Machine-learning estimates, not calculations

## beta-Si3N4, one Se atom in place of a host N atom directly beside substitutional Br on the N site
ML-estimated HSE06 results
neutral-state association energy: 0.44 eV

## fluorite CaF2, +1 state of interstitially diffusing B
estimated r2SCAN results
hopping barrier for long-range diffusion: 0.91 eV

## MgO (Fm-3m), substitutional K on the Mg site adjacent to S on the O sublattice
ML-estimated HSE06 results
Fermi-level-dependent binding energy at mid-gap: 0.18 eV

## h-BN, La on the B site beside I at a N site
ML-estimated HSE06 results
defect-pair binding energy for I_N(0) + La_B(0) → I_N–La_B(0): 1.48 eV

## α-quartz SiO2, Ag replacing a Si atom next to a Ca_Si substitution
ML-predicted HSE06 results
charge-neutral pair binding energy: 2.78 eV

## α-Al2O3, As on Al's site next to interstitial Li
ML-estimated HSE06 results
remark: shallow levels aren't counted
+1/-1 level relative to the VBM: 5.37 eV

## monoclinic ZrO2 (P21/c), Al on Zr's site next to Cu on Zr's site
ML-predicted HSE06 results
fixed-charge binding energy for Al_Zr(-1) + Cu_Zr(-2) → Al_Zr–Cu_Zr(-3): 0.22 eV

## monoclinic HfO2, nearest-neighbour configuration of the Ag_Hf substitutional defect and the Cu_Hf substitutional defect
ML-predicted HSE06 results
binding energy (positive if they attract) (Ag_Hf(-2) + Cu_Hf(-2) → Ag_Hf–Cu_Hf(-4)): 0.29 eV

## 4H-SiC (P63mc), interstitial C next to interstitial Li
ML-HSE06 results
complex binding energy, C_i(-1) + Li_i(+1) → C_i–Li_i(0): 1.93 eV

## rutile GeO2, Y on Ge's site next to interstitial Fe
ML-HSE06 results
binding energy with the Fermi level at the valence band's top: 0.86 eV

## silicon, substitutional Au on the Si site in the first coordination shell of an extra N atom between lattice sites
estimated HSE06 results
defect-pair binding energy for Au_Si(0) + N_i(+1) → Au_Si–N_i(+1): 1.1 eV

## zinc-blende AlAs, Se substituting for As adjacent to a single O atom replacing As
surrogate HSE06 results
stabilization energy of the pair in O_As(+1) + Se_As(+1) → O_As–Se_As(+2): -0.19 eV

## fluorite CeO2, complex of a Cl_O substitution and a C atom at an interstitial site
ML-estimated HSE06 results
remark: shallow levels aren't counted
energy of the +7/+5 transition above the valence band top: 0.04 eV

## gallium nitride (GaN), barium-for-gallium substitution paired with vanadium at an interstitial site
surrogate HSE06 hybrid DFT results
pair binding energy (> 0 is attractive) for E_F at the CBM: 0.68 eV

## HfZrO4 (Pc), first-neighbour pair formed by the Ti_Hf substitutional defect and interstitial Be, an ordered alloy
ML-predicted HSE06 results
binding energy of the pair in charge state -1: 0.42 eV

## CoSi2 (Fm-3m), F_Co + V_Co complex, fluorite-type
surrogate r2SCAN results
long-range migration barrier: 3.08 eV

## germanium, N atom at an interstitial site beside a Cl atom occupying a Ge site
estimated HSE06 results
binding energy of the +2 complex: 1.82 eV

## crystalline InGaZnO4, with Ga and Zn ordered in rows, 1NN complex of Nb occupying one Ga site with Zn on the Ga sublattice
ML-estimated HSE06 results
binding energy evaluated at the conduction band's bottom: 0.9 eV

## wurtzite ZnO (P63mc), Cl on O's site next to In on Zn's site
ML-estimated HSE06 results
binding energy with the Fermi level at mid-gap: -0.79 eV

## zinc-blende GaP, As_P-V_P pair with charge +1
ML-estimated r2SCAN results
hopping barrier for long-range diffusion: 2.78 eV

## zinc-blende GaAs (F-43m), O_As substitutional defect and the Mn interstitial side by side
ML-estimated HSE06 results
remark: shallow levels aren't counted
transition level above valence band (+1/0): 0.71 eV

## diamond, nearest-neighbor pair of a vacancy on the carbon site and a Hf_C substitution
ML-estimated HSE06 results
remark: shallow levels aren't counted
0/-1 thermodynamic level (from VBM): 2.1 eV

## β-Ga2O3, substitutional Zn on the Ga site directly beside W on the Ga sublattice
ML-HSE06 results
remark: shallow levels aren't counted
transition level above valence band (+1/0): 2.84 eV

## zinc-blende InP, nearest-neighbor pair of Ta substituting for In and Be substituting for In
ML-predicted HSE06 results
energy gain upon Be_In(-1) + Ta_In(+1) → Be_In–Ta_In(0): 0.31 eV